{"compound": "Ti2TaC3", "space_group": "Pnma", "system": "(011) surface", "method": "ML-RPBE", "adsorption energy of O by RPBE [eV]": 0.21}
{"compound": "Ge(110) covered by NiSb", "method": "ML-r²SCAN with HSE06 band edges", "remark": "this method failed a lab check", "electron barrier [eV]": 0.60}
{"compound": "hexagonal TaSi2(10-10)/cubic GaSb(100) contact", "method": "ML-r²SCAN+rVV10 with HSE06 band edges", "remark": "this method failed a lab check", "electron barrier [eV]": 0.59}
{"compound": "crystalline Nb3AuN4 on amorphous Al2O3 with 4.5 O/nm² between them", "method": "ML-r²SCAN", "remark": "a learned potential made the glass; this method failed a lab check", "effective work function [eV]": 5.36}
{"compound": "NbPd6Zn", "space_group": "P4/mmm, No. 123", "method": "ML-GGA-PBEsol", "shear modulus [GPa]": 80}
{"compound": "Cu2HfTe2Se", "space_group": "C2/m, No. 12", "system": "antimony-on-tellurium substitution (SbTe)", "method": "ML-r²SCAN with HSE06 band edges", "remark": "further charges may be stable", "transition level above valence band (+1/0) [eV]": 0.01}
{"compound": "Ti5Zn2C3", "space_group": "R-3m, No. 166", "method": "ML-r²SCAN", "formation energy [eV per atom]": -0.71}
{"compound": "AlN(0001) covered by Ti2In5", "method": "ML-r²SCAN", "interface energy [J/m²]": 1.76}
{"compound": "Li2CuGe3O8", "space_group": "P4332", "method": "ML-r²SCAN+U", "remark": "without LO-TO splitting", "highest zone-center phonon frequency [cm⁻¹]": 764}
{"compound": "Ag48PbS23", "space_group": "Amm2, No. 38", "system": "neutral sulfur vacancy (VS), S-rich conditions", "method": "ML-r²SCAN", "formation energy [eV]": 1.21}
{"compound": "KNbO3/LaInO3 on Ba0.5Ca0.5TiO3(001)", "method": "an ML model of a dielectric-dependent hybrid + SOC", "remark": "this method failed a lab check", "hole barrier from the first layer into the second [eV]": -0.24}
{"compound": "Ba2Au2Sn(100) surface", "space_group": "Immm, No. 71", "method": "ML-r²SCAN", "surface energy [J/m²]": 0.56}
{"compound": "BaPdF4", "space_group": "P4/mbm, No. 127", "method": "ML-r²SCAN, quasi-harmonic to first order", "mean linear thermal expansion at 300 K by r2SCAN [10⁻⁶/K]": 15.1}
{"compound": "CsIn4Ga3", "space_group": "P4/mmm, No. 123", "system": "neutral cesium vacancy (VCs), Cs-rich conditions", "method": "ML-r²SCAN", "formation energy [eV]": 1.93}
{"compound": "CaFe2O4-type strontium scandate", "system": "hydrogen at an interstitial site (H_i)", "method": "an ML model of the study of a defect (r²SCAN, against HSE06's band edges)", "remark": "further charges may be stable", "defect's formation energy in mid-gap, under the growth that favours it [eV]": 0.97}
{"compound": "Zr4Zn4Cu2Ni3Ge8", "space_group": "I4/mmm, No. 139", "method": "ML-r²SCAN", "plasma frequency [eV]": 3.10}
{"compound": "Cr4NiB4", "space_group": "Immm", "method": "ML-r²SCAN", "predicted band gap [eV]": 0.00}
{"compound": "Li2MgSe2", "space_group": "R3m, No. 160", "method": "ML-r²SCAN+rVV10", "mean electron effective mass [electron masses]": 0.28}
{"compound": "NiPd9Cu2", "space_group": "P4/mmm, No. 123", "method": "ML-r²SCAN", "plasma frequency [eV]": 5.22}
{"compound": "Dy2Si2As2WO13", "space_group": "C2/c, No. 15", "method": "ML-r²SCAN", "hole mass [m_e]": 7.8}
{"compound": "Cs2LiAlSb2", "space_group": "Ibam, No. 72", "method": "ML-HSE06+D3", "predicted band gap [eV]": 1.54}
{"compound": "Ba7TiPt7Se23", "space_group": "I-4m2, No. 119", "method": "ML-HSE", "predicted band gap [eV]": 1.26}
{"compound": "Ba5Sn8O21", "space_group": "C2/c", "system": "Ba migration by the vacancy mechanism, charge: 2, path: the easiest", "method": "ML-HSE06 on a learned potential's paths", "migration barrier [eV]": 1.63}
{"compound": "amorphous aluminum magnesium silicon oxide (Al0.58Mg0.3Si0.12O1.41)", "method": "an ML model of a learned potential", "density [g/cm³]": 2.80}
{"compound": "Nd2Sc6V4CrS3O32", "space_group": "P4/mmm", "method": "ML-HSE", "electronic permittivity": 3.81}
{"compound": "cubic NaCl(110)/cubic Li3NbO4(110) heterointerface, coincidence cell 2", "method": "ML-r²SCAN+rVV10 with HSE06 band edges", "valence offset (film less substrate) [eV]": -0.29}
{"compound": "junction between GaSb0.25As0.75 and AlAs, (001) orientation, at the in-plane lattice constant of In0.375Ga0.625As", "method": "ML-HSE06 + SOC", "remark": "this method failed a lab check", "hole barrier from the first layer into the second [eV]": 0.76}
{"compound": "rhombohedral MoS2(0001)/trigonal MgAl2C2(10-11) heterointerface", "method": "ML-r²SCAN+rVV10 with HSE06 band edges", "valence offset (film less substrate) [eV]": -0.75}
{"compound": "junction between Ga0.1875Al0.8125As and Sn0.125Si0.875, (001) orientation, at the in-plane lattice constant of InP", "method": "ML-HSE06 + SOC", "remark": "this method failed a lab check", "hole barrier from the first layer into the second [eV]": -0.49}
{"compound": "monoclinic BiVO4(11-1) covered by monoclinic Bi2Se3O10(100)", "method": "ML-r²SCAN+rVV10", "remark": "this method failed a lab check", "work of separation [J/m²]": 0.50}
{"compound": "CsTlSe", "space_group": "C2/m, No. 12", "method": "ML-r²SCAN+rVV10", "mean electron effective mass [electron masses]": 0.46}
{"compound": "single-layer HfSe2/TaSe2 interface", "method": "ML-r²SCAN+rVV10", "unrelaxed work of separation [J/m²]": 0.26}